Within ML-HSE06 on a learned potential's paths, Mg migration by the vacancy mechanism in MgSb2F12 (P-1) (charge: 2, path: the easiest) is found to have a migration energy ΔE_m of 1.84 eV. Sn migration by the interstitial mechanism in MnSn2O6 (P42/mnm) (charge: 3, path: the easiest) was studied in ML-r2SCAN+U on a learned potential's paths, where its migration energy ΔE_m equals 1.14 eV.